Estimates for ideal, clean interfaces

formula & functional & remark & work of separation [J/m²] \\
\hline
cubic CoSi(100) on C15 YNi2(111) & ML-predicted r2SCAN+rVV10 & - & 3.34 \\
orthorhombic In4Te3(010) on cubic GaN(110) & ML-predicted r2SCAN+rVV10 & - & 0.65 \\
Fm-3m Co2FeAl(100) on Cmcm YSi(001) & ML-predicted r2SCAN+rVV10 & - & 3.55 \\
Pt3Sn(111)–SiO2(100) (rutile type) interface & ML-predicted r2SCAN+rVV10 & this method failed a lab check: a work of adhesion's change between two substrates & 0.43 \\